amorphous Te₆₀Ge₂₁S₁₉
functional: ML-DFT-r2SCAN
remark: a learned potential made the glass
dielectric constant κ (static): 21

monoclinic SrPTe₃ (P2₁/c, monoclinic), carbon substituting for phosphorus (C(P))
functional: ML-r²SCAN+rVV10 with HSE06 band edges
remark: further charges may be stable
(0/−) thermodynamic transition level above the valence band edge: 0.4 eV

Ni2InSbO6 (R3)
functional: ML-r²SCAN+U
remark: without LO-TO splitting
maximum zone-center phonon frequency (no LO-TO splitting): 685 cm⁻¹

monoclinic C₃₀H₃₂N₂ (P2₁, monoclinic), H and C on each other's sites, charge: 0
functional: ML-DFT-r2SCAN
close anti-site pair energy: 0.5 eV

monoclinic La₄Si₄O₁₃ (P2₁, monoclinic)
functional: ML-DFT-r2SCAN
shear elastic modulus: 48 GPa

monoclinic Ba₂Gd₂O₅ (C2/m, monoclinic), indium interstitial (Inᵢ)
functional: an ML model of the study of a defect (r²SCAN, against HSE06's band edges)
remark: further charges may be stable
energy of formation of the defect with the Fermi energy at the gap centre, in the growth limit that favours it: 2.2 eV

I4/mmm TiAl3(112) on Fm-3m Ar(111), fit 2
functional: ML-r²SCAN+rVV10 with HSE06 band edges
remark: this method failed a lab check
electron Schottky barrier: 3.6 eV

orthorhombic boron thiophosphate (I222, orthorhombic), fluorine substituting for sulfur (F(S))
functional: ML-DD-RSH-CAM
remark: further charges may be stable
(0/−) thermodynamic transition level above the valence band edge: 2.1 eV

amorphous Si69Ta24Al7 oxynitride with 27% N
functional: ML-DFT-r2SCAN
remark: a learned potential made the glass
predicted bandgap with tail states: 2.5 eV

Ga3SnP7 (P21/m), (010) surface, from the bulk band edges
functional: ML-DFT-r2SCAN
ionization potential (IP): 4.9 eV

F in Mo at 400 K
functional: ML-DFT-r2SCAN
intergranular segregation free energy: -2.7 eV

orthorhombic InAlGeO₅ (Pbam, orthorhombic)
functional: ML-DFT-r2SCAN
remark: without LO-TO splitting
maximum zone-center phonon frequency (no LO-TO splitting): 866 cm⁻¹

rhombohedral As₃Mo₄Te₈ (R3̄m, rhombohedral)
functional: ML-DFT-r2SCAN
predicted band-gap energy: 0.0 eV

FrErO2 (R-3m), interstitial Er, in the growth that favours it most
functional: ML-r²SCAN with HSE06 band edges
remark: further charges may be stable
formation energy with the Fermi level at midgap: 3.9 eV

Dy4Mn2CrPd3Pt2 (Cmcm)
functional: ML-DFT-r2SCAN
bulk modulus: 108 GPa

amorphous Al₂O₃–La₂O₃–Ta₂O₅ (44 mol% Al₂O₃, 34 mol% La₂O₃, 22 mol% Ta₂O₅)
functional: ML-DFT-r2SCAN
remark: a learned potential made the glass
predicted bandgap with tail states: 4.2 eV